Within ML-r2SCAN shifted to the HSE06 gap + spin-orbit coupling, Tl3AtBr2 (Immm) is found to have a 589 nm absorption coefficient due to k-conserving transitions of 2 per μm.

Within ML-r2SCAN, AsNa4O9Pb2Ta (I-4m2) is found to have a cohesive energy of 4.6 eV atom⁻¹.

Ba5Ca10In10Mg6Sr4 (Pm) was studied in ML-r2SCAN, where its ρ × λ (best axis) equals 44 ×10⁻¹⁶ Ω m².

Within ML-r2SCAN, Cu2MgS2Sc2SnTe5 (C2) is found to have a mean atomic volume of 27 Å³/atom.

The (001) surface of LaInZr2N4 (Cmcm) was studied in ML-r2SCAN, where its azimuthally averaged tensile surface stress equals 0.6 N/m.

Within ML-HSE06, the (010) GaO6Y3 surface (Cmc21) (from the bulk band edges) is found to have an electron affinity χ of 2.6 eV.

BiMgZn (P-3m1) was studied in ML-r2SCAN+rVV10, where its longitudinal sound velocity v_L equals 3.0 km/s.

Within ML-r2SCAN, Rh2SnSr (P21/m) is found to have a visible light transmittance of a 10 nm film of 31 %.

Within ML-r2SCAN, Au2CaCuGaIn2 (R-3m) is found to have a transport spin polarization of 10 %.

Within ML-r2SCAN+rVV10 shifted to the HSE06 gap, BrF2Y (P21/m) is found to have an energy at which direct absorption first reaches 10 per micrometre of 6.3 eV.

P63/mmc Mg(10-11) on C2/m SrBi2O4(100) was studied in ML-r2SCAN+rVV10, where its shortest film–substrate distance equals 2.0 Å.

Within ML-r2SCAN+rVV10, Mn2H18C21N6O16 (P21) is found to have an average sound velocity of 2.7 km/s.

B2GdLi3O6 (P21/c) (evaluated at temperature T = 300 K) was studied in ML-r2SCAN, where its median MFP of heat-carrying phonons equals 36 nm.

MnNi7 (P1) was studied in ML-r2SCAN, where its largest phonon DOS gap equals 3 1/cm.

Al2MgTe4 (P-42m) was studied in ML-r2SCAN + spin-orbit coupling, where its conduction-band spin-splitting coefficient α equals 0.138 eV Å.

Within ML-r2SCAN+rVV10 and r2SCAN, AsBaLi2MgP (P-3m1) is found to have an effective mass of the electron polaron of 0.6 m₀.